# Estimates from a network trained on simulations for possibly hypothetical materials

β-Al₀.₂₅In₀.₂₅Ga₁.₅O₃–β-In₀.₅Al₀.₅GaO₃ heterointerface, pseudomorphic on β-In₀.₂₅Ga₁.₇₅O₃(001) by an ML model of a dielectric-dependent hybrid with spin–orbit coupling (remark: this method failed a lab check) -> hole barrier from the first layer into the second -0.1 eV
β-AlGa₀.₇₅In₀.₂₅O₃–β-Ga₂O₃ heterointerface, pseudomorphic on β-In₀.₂₅Ga₁.₇₅O₃(010) by an ML model of a dielectric-dependent hybrid with spin–orbit coupling (remark: this method failed a lab check) -> hole barrier from the first layer into the second -0.1 eV
β-Ga₁.₅In₀.₅O₃–β-In₀.₂₅Al₀.₇₅GaO₃ heterointerface, pseudomorphic on β-Al₀.₂₅In₀.₂₅Ga₁.₅O₃(001) by an ML model of a dielectric-dependent hybrid with spin–orbit coupling (remark: this method failed a lab check) -> hole barrier from the first layer into the second 0.1 eV
PbTiO3/LaGa0.5Sc0.5O3 on LaGaO3(001) by an ML model of a dielectric-dependent hybrid with spin–orbit coupling (remark: this method failed a lab check) -> hole barrier from the first layer into the second 1.2 eV
β-Ga₁.₅Al₀.₅O₃–β-Al₀.₂₅In₀.₂₅Ga₁.₅O₃ heterointerface, pseudomorphic on β-Al₀.₂₅In₀.₂₅Ga₁.₅O₃(−201) by an ML model of a dielectric-dependent hybrid with spin–orbit coupling (remark: this method failed a lab check) -> hole barrier from the first layer into the second -0.1 eV
SrZr0.25Hf0.75O3/Ba0.5Pb0.5TiO3 on PrScO3(001) by an ML model of a dielectric-dependent hybrid with spin–orbit coupling (remark: this method failed a lab check) -> hole barrier from the first layer into the second -1.3 eV
β-Ga₀.₅Al₁.₅O₃–β-Ga₁.₂₅Al₀.₇₅O₃ heterointerface, pseudomorphic on β-In₀.₂₅Ga₁.₇₅O₃(001) by an ML model of a dielectric-dependent hybrid with spin–orbit coupling (remark: this method failed a lab check) -> hole barrier from the first layer into the second -0.2 eV
β-Al0.25In0.5Ga1.25O3/β-Al1.25In0.5Ga0.25O3 on β-Al0.5Ga1.5O3(001) by an ML model of a dielectric-dependent hybrid with spin–orbit coupling (remark: this method failed a lab check) -> hole barrier from the first layer into the second 0.3 eV
β-Al0.25In0.5Ga1.25O3/β-Ga2O3 on β-Y2O3(−201) by an ML model of a dielectric-dependent hybrid with spin–orbit coupling (remark: this method failed a lab check) -> hole barrier from the first layer into the second 0.2 eV
KNbO₃–Ba₀.₅Ca₀.₅Hf₀.₅Ti₀.₅O₃ heterointerface, pseudomorphic on KTaO₃(001) by an ML model of a dielectric-dependent hybrid with spin–orbit coupling (remark: this method failed a lab check) -> hole barrier from the first layer into the second 0.2 eV
β-Al₀.₅In₀.₂₅Ga₁.₂₅O₃–β-Ga₀.₇₅Al₁.₂₅O₃ heterointerface, pseudomorphic on β-Al₀.₅In₀.₂₅Ga₁.₂₅O₃(010) by an ML model of a dielectric-dependent hybrid with spin–orbit coupling (remark: this method failed a lab check) -> hole barrier from the first layer into the second 0.2 eV
Pb₀.₅Ca₀.₅TiO₃–SrTi₀.₅Hf₀.₅O₃ heterointerface, pseudomorphic on BaTiO₃(001) by an ML model of a dielectric-dependent hybrid with spin–orbit coupling (remark: this method failed a lab check) -> hole barrier from the first layer into the second 1.5 eV
K0.5Ag0.5Ta0.5Nb0.5O3/Ba0.5Pb0.5HfO3 on NdScO3(001) by an ML model of a dielectric-dependent hybrid with spin–orbit coupling (remark: this method failed a lab check) -> hole barrier from the first layer into the second -0.3 eV
KNbO₃–LaAlO₃ heterointerface, pseudomorphic on Ba₀.₅Pb₀.₅HfO₃(001) by an ML model of a dielectric-dependent hybrid with spin–orbit coupling (remark: this method failed a lab check) -> hole barrier from the first layer into the second 0.2 eV
PbHfO3/SrZrO3 on GdScO3(001) by an ML model of a dielectric-dependent hybrid with spin–orbit coupling (remark: this method failed a lab check) -> hole barrier from the first layer into the second 1.3 eV
Ba0.5Sr0.5HfO3/KNbO3 on KTaO3(001) by an ML model of a dielectric-dependent hybrid with spin–orbit coupling (remark: this method failed a lab check) -> hole barrier from the first layer into the second -0.3 eV
AgTaO₃–NaSb₀.₂₅Nb₀.₇₅O₃ heterointerface, pseudomorphic on PrScO₃(001) by an ML model of a dielectric-dependent hybrid with spin–orbit coupling (remark: this method failed a lab check) -> hole barrier from the first layer into the second 0.6 eV
PbZr0.25Ti0.75O3/Ba0.5Pb0.5ZrO3 on SrZrO3(001) by an ML model of a dielectric-dependent hybrid with spin–orbit coupling (remark: this method failed a lab check) -> hole barrier from the first layer into the second 0.3 eV
BaTi₀.₇₅Hf₀.₂₅O₃–PbTi₀.₅Zr₀.₅O₃ heterointerface, pseudomorphic on KTaO₃(001) by an ML model of a dielectric-dependent hybrid with spin–orbit coupling (remark: this method failed a lab check) -> hole barrier from the first layer into the second -1.0 eV
PbTiO₃–CaGe₀.₅Sn₀.₅O₃ heterointerface, pseudomorphic on SrTiO₃(001) by an ML model of a dielectric-dependent hybrid with spin–orbit coupling (remark: this method failed a lab check) -> hole barrier from the first layer into the second 1.8 eV
BaTi₀.₇₅Sn₀.₂₅O₃–KSb₀.₅Nb₀.₅O₃ heterointerface, pseudomorphic on BiAl₀.₂₅Sc₀.₇₅O₃(001) by an ML model of a dielectric-dependent hybrid with spin–orbit coupling (remark: this method failed a lab check) -> hole barrier from the first layer into the second 0.3 eV
BaTiO₃–PbSnO₃ heterointerface, pseudomorphic on BaSn₀.₇₅Ti₀.₂₅O₃(001) by an ML model of a dielectric-dependent hybrid with spin–orbit coupling (remark: this method failed a lab check) -> hole barrier from the first layer into the second -0.2 eV
KTa0.5Nb0.5O3/CaSnO3 on CaTiO3(001) by an ML model of a dielectric-dependent hybrid with spin–orbit coupling (remark: this method failed a lab check) -> hole barrier from the first layer into the second 0.6 eV
Pb₀.₅Ca₀.₅HfO₃–Ca₀.₅Ba₀.₅HfO₃ heterointerface, pseudomorphic on SrHfO₃(001) by an ML model of a dielectric-dependent hybrid with spin–orbit coupling (remark: this method failed a lab check) -> hole barrier from the first layer into the second 1.4 eV
β-Ga₀.₇₅Al₁.₂₅O₃–β-Ga₁.₂₅Al₀.₇₅O₃ heterointerface, pseudomorphic on β-Al₀.₂₅Ga₁.₇₅O₃(001) by an ML model of a dielectric-dependent hybrid with spin–orbit coupling (remark: this method failed a lab check) -> hole barrier from the first layer into the second -0.1 eV
La₀.₅Bi₀.₅Al₀.₂₅Sc₀.₇₅O₃–BaTiO₃ heterointerface, pseudomorphic on LaAl₀.₇₅Sc₀.₂₅O₃(001) by an ML model of a dielectric-dependent hybrid with spin–orbit coupling (remark: this method failed a lab check) -> hole barrier from the first layer into the second 0.9 eV
β-Al1.5In0.5O3/β-Al0.75In0.25GaO3 on β-Al0.25In0.25Ga1.5O3(−201) by an ML model of a dielectric-dependent hybrid with spin–orbit coupling (remark: this method failed a lab check) -> hole barrier from the first layer into the second -0.1 eV
BaZrO3/K0.5Ag0.5Nb0.25Sb0.75O3 on SrHfO3(001) by an ML model of a dielectric-dependent hybrid with spin–orbit coupling (remark: this method failed a lab check) -> hole barrier from the first layer into the second -0.5 eV
β-In0.25Ga1.75O3/β-Al0.75In0.5Ga0.75O3 on β-Al0.75Ga1.25O3(001) by an ML model of a dielectric-dependent hybrid with spin–orbit coupling (remark: this method failed a lab check) -> hole barrier from the first layer into the second -0.1 eV
Ca₀.₅Ba₀.₅HfO₃–Pb₀.₅Ba₀.₅TiO₃ heterointerface, pseudomorphic on Sr₀.₅Pb₀.₅Hf₀.₅Ti₀.₅O₃(001) by an ML model of a dielectric-dependent hybrid with spin–orbit coupling (remark: this method failed a lab check) -> hole barrier from the first layer into the second -1.3 eV
Ca₀.₅Ba₀.₅TiO₃–KNb₀.₂₅Ta₀.₇₅O₃ heterointerface, pseudomorphic on KTaO₃(001) by an ML model of a dielectric-dependent hybrid with spin–orbit coupling (remark: this method failed a lab check) -> hole barrier from the first layer into the second 0.3 eV
NaSbO₃–Bi₀.₅La₀.₅LuO₃ heterointerface, pseudomorphic on SrHf₀.₇₅Sn₀.₂₅O₃(001) by an ML model of a dielectric-dependent hybrid with spin–orbit coupling (remark: this method failed a lab check) -> hole barrier from the first layer into the second -1.4 eV